Estimates for ideal, clean interfaces

crystal & theory & remark & result \\
\hline
I41/amd Zr9S2(101) on Fm-3m Pb(110) & estimated r²SCAN+rVV10 & - & work of separation (WoS) 2.43 J m⁻² \\
WC (10-10) covered by tetragonal MoO2 (101) & estimated r²SCAN+rVV10 & - & work of separation (WoS) 2.39 J m⁻² \\
ZrRu (100) covered by TbMg (100) & estimated r²SCAN+rVV10 & - & work of separation (WoS) 3.71 J m⁻² \\
Si (110) covered by Cr3C2 (100) & estimated r²SCAN+rVV10 & this method failed a lab check: work of separation & work of separation (WoS) 3.5 J m⁻² \\
Au (111) in contact with Hf-terminated SrHfO3 (010) & estimated r²SCAN+rVV10 & this method failed a lab check: a work of adhesion's change between two substrates & interfacial cleavage energy 1 J m⁻² \\
SnO2 (100) covered by AgInO2 (01-12) & estimated r²SCAN+rVV10 & - & work of separation (WoS) 1.22 J m⁻² \\
CaCd2As2 (10-11) covered by Nb (100) & estimated r²SCAN+rVV10 & this method failed a lab check: work of separation & work of separation (WoS) 2.25 J m⁻² \\
NbIr3 (100) covered by ZrSiSe (001) & estimated r²SCAN+rVV10 & - & work of separation (WoS) 2.05 J m⁻² \\
CaO (100) covered by InGaO3 (0001) & estimated r²SCAN+rVV10 & - & work of separation (WoS) 1.08 J m⁻² \\
Fd-3m LaMg2(110) on Fm-3m CsF(100) & estimated r²SCAN+rVV10 & this method failed a lab check: work of separation & work of separation (WoS) 0.58 J m⁻² \\
P63/mmc Mo2GaC(10-10) on Fm-3m NbN(100) & estimated r²SCAN+rVV10 & - & work of separation (WoS) 1.98 J m⁻² \\
Pm-3m MgAu(111) on I4/mmm In(110) & estimated r²SCAN+rVV10 & - & work of separation (WoS) 1.58 J m⁻² \\
Pmn21 Te2SO7(010) on Fm-3m BaS(100) & estimated r²SCAN+rVV10 & - & work of separation (WoS) 0.18 J m⁻² \\
Se (10-10) covered by PtIn2 (111) & estimated r²SCAN+rVV10 & this method failed a lab check: work of separation & work of separation (WoS) 0.8 J m⁻² \\
BP (110) covered by ZnSe (110) & estimated r²SCAN+rVV10 & - & work of separation (WoS) 0.92 J m⁻² \\
Fe4N (100) covered by Cu (111) & estimated r²SCAN+rVV10 & - & work of separation (WoS) 3.55 J m⁻² \\